Estimates, from a fitted model

Columns: ML-estimated band-gap energy [electron volts]; ML-estimated heat of formation [eV/atom]; ML-estimated highest zone-centre phonon frequency [THz]
Zr1.94Hf0.06N2O: 3.01 -2.4 21.7
LiZn0.3PCd0.7: 1.54 -0.59 10.2
Lu0.57Yb0.43VO4: 3.63 -3.2 28.1
monoclinic Mg6SSe5 (No. 12): 4.29 -1.5 8.91
K3Tm2P3: 1.30 -1.0 8.47
La0.96Fe0.4In0.6O3: 2.25 -2.8 19.7
Ba2La9Si6S24I7: 3.22 -1.8 16.2
Ag2In2Si0.9Ge0.1Se6: 1.71 -0.50 12.7
Er(InO2)3: 3.30 -2.4 19.3
Ag2S6Si2Zn: 3.13 -0.70 17.5
Rb0.9Cs0.1I: 5.76 -1.7 2.50
BiSCl0.9I0.1: 1.82 -0.67 9.34
CaSnAs2: 0.82 -0.62 7.26
RbMgAuS2: 3.05 -1.1 11.5
Rb2Al2P2O7: 6.73 -2.8 32.3
Ba0.9Eu0.1Li2SnS4: 2.63 -1.4 12.6
Ni0.06Fe0.94Cr2S4: 0.93 -0.72 11.4
rhombohedral Li4HgP0.4As1.6 (No. 166): 1.14 -0.62 12.3
Na2Zn0.7Cd0.3Ge2Se6: 2.35 -0.71 9.68
Y4Se3O4: 1.86 -3.1 15.6
V1.8Ta0.2PO5: 0.67 -2.6 32.0
Gd1.8Tb0.2O3: 5.38 -3.8 18.1
HoV2BiO8: 2.64 -2.5 26.9
Bi3KPbS6: 0.98 -0.52 8.05